formula, space group, method, double refraction
tetragonal TlSI, I41/a, "ML-HSE06, of the electrons alone, at long wavelengths", 0.087
CoSnF7, P21/c, ML-r2SCAN+U and HSE06, 0.042
monoclinic Ba2SnIrF12, Cc, ML-HSE06, 0.030
ZrP2O6F2, P-3m1, ML-r2SCAN and r2SCAN+rVV10, 0.154
AlVPO6, P42nm, ML-r2SCAN+U and HSE06, 0.087
monoclinic Fe(PoO3)F, P21/c, ML-HSE06, 0.178
tetragonal Nd2Ag2Ti3O10, I4/mmm, ML-HSE06, 0.040
tetragonal CaFe3Cr8O16, I-4m2, ML-r2SCAN+U and HSE06, 0.034
GeNb2O9, Cmc21, ML-HSE06, 0.141
KFeSb, P4/nmm, ML-r2SCAN+rVV10 and HSE06, 1.095
monoclinic Mn4NiSn2F14, C2/m, ML-r2SCAN+U and HSE06, 0.033
orthorhombic PdP2O6, Pmna, ML-r2SCAN, 0.173
monoclinic Ga4O5F2, C2/m, ML-HSE06, 0.057
monoclinic Cs2Ba2Y4S9, P2, ML-r2SCAN and r2SCAN+rVV10, 0.109
orthorhombic BaLu2O4, Cmcm, ML-HSE06, 0.050
rhombohedral Ag3ScO3, R-3c, ML-HSE06, 0.056
orthorhombic Ca2YGaS5, Cmc21, ML-HSE06, 0.068
orthorhombic Cs2RbCoF6, Immm, ML-HSE06, 0.013
hexagonal CaNb4O11, P6322, ML-HSE06, 0.085
ZrRuGa, F-43m, ML-HSE06, 0.007
PrClF2, P-3m1, ML-HSE06, 0.029
rhombohedral Na2CaGe2Te4, R-3m, "ML-r2SCAN, of the electrons alone, at long wavelengths", 0.805
Li6MgBi4Se10, C2/c, ML-r2SCAN and r2SCAN+rVV10, 0.506
orthorhombic Be3CrN4, Pmn21, ML-HSE06, 0.123
rhombohedral PbHfBr6, R-3, "ML-PBE0, of the electrons alone, at long wavelengths", 0.085
tetragonal Zr2Pt2InCu, I-42d, ML-HSE06, 0.025
triclinic LaInGaAlO6, P-1, "ML-HSE06, of the electrons alone, at long wavelengths", 0.047
triclinic SrCaCoO4, P-1, ML-HSE06, 0.106
tetragonal NiBrF, P4/nmm, ML-r2SCAN, 0.362
tetragonal ordered Mg0.2Hg0.8S, I-4m2, "ML-r2SCAN, of the electrons alone, at long wavelengths", 0.054
K2Sn3IrI2O16, P21, "ML-HSE06, of the electrons alone, at long wavelengths", 0.189
tetragonal CuAlI4, I-4, ML-HSE06, 0.018